Properties predicted by machine learning for known or invented materials:

ML-DFT (r2SCAN) run on monoclinic NaAgAl2O4 [Pc], Al–Ag exchange defect, charge: 0 finished: antisite pair formation energy (nearby sites) = 2.93 eV